Predictions of a model fitted to DFT for possibly hypothetical materials

KTlTeF₆ [P-31c] was studied in ML-DFT-r2SCAN, where its E_f equals -2.30 eV/atom. amorphous 63.9In₂O₃–36.1TiO₂ (mol%) was studied in ML-r2SCAN+rVV10 (remark: a learned potential made the glass), where its formation energy equals -2.17 eV/atom. Within ML-DFT-r2SCAN, CaIrGa₄ [Cmcm] is found to have a bulk modulus of 85 GPa. Si₃Co in contact with SiO₂ was studied in ML-DFT-r2SCAN (remark: a learned potential made the glass), where its work of adhesion Wad for rigid separation equals 0.53 J m⁻². Within ML-r2SCAN with HSE06's shift, amorphous Ba89Ca11 oxide (remark: a learned potential made the glass; this method failed a lab check) is found to have a predicted optical band gap Eg from the Tauc plot of 3.43 eV. InPO₄ [P3₁21] was studied in ML-r2SCAN+rVV10, where its E_f equals -2.23 eV/atom. Within ML-DFT-r2SCAN, Zr2PdN [Cmcm] is found to have a shear modulus of elasticity of 71 GPa. Within ML-DFT-r2SCAN, La₂YScSe₆ [P2₁/c] is found to have a mh* of 0.62 mₑ. Within ML-r2SCAN+rVV10, amorphous Y55Sc22La14Zr9 oxide (remark: a learned potential made the glass) is found to have a formation energy of -3.77 eV/atom. Within ML-DFT-r2SCAN, the dilute limit of Cu doping in Ag [Fm-3m] is found to have a solution enthalpy referenced to the pure solute element of 0.42 eV. K(110) on KCl(110) (rock salt structure) was studied in ML-r2SCAN+rVV10 (remark: this method failed a lab check), where its interface separation energy equals 0.19 J m⁻². Within ML-r2SCAN+rVV10, a bilayer of MnAgP₂S₆ (remark: this method failed a lab check) is found to have a separation energy per unit area of 0.249 J m⁻².